| Formula | Theory | Remark | Predicted band gap energy by the Tauc method [eV] |
|---|---|---|---|
| a-(SiO2)0.611(P2O5)0.25(Al2O3)0.139 | ML-r2SCAN with HSE06's shift | a learned potential made the glass; this method failed a lab check | 7.47 |
| amorphous Sb13S73Bi14 | ML-r2SCAN with HSE06's shift | a learned potential made the glass; this method failed a lab check | 1.61 |
| amorphous Hf39Al31Ba19Pt11 oxide | ML-r2SCAN with HSE06's shift | a learned potential made the glass; this method failed a lab check | 4.61 |
| a-(HfO2)0.93(TeO2)0.07 | ML-r2SCAN with HSE06's shift | a learned potential made the glass; this method failed a lab check | 4.77 |
| a-Ge48Sb23Te12Se17 (at.%) | ML-r2SCAN with HSE06's shift | a learned potential made the glass; this method failed a lab check | 0.34 |
| amorphous Ta61Ge20Si19 oxide | ML-r2SCAN with HSE06's shift | a learned potential made the glass; this method failed a lab check | 4.95 |
| a-(Ta2O5)0.504(WO3)0.301(TiO2)0.195 | ML-r2SCAN with HSE06's shift | a learned potential made the glass; this method failed a lab check | 4.21 |
| a-(TiO2)0.663(ZrO2)0.25(Y2O3)0.087 | ML-r2SCAN with HSE06's shift | a learned potential made the glass; this method failed a lab check | 4.21 |